Nb₃TeF₇ (P3m1, No. 156) was studied in ML-r²SCAN+rVV10, where its estimated least direct gap slope with log volume equals -0.23 eV.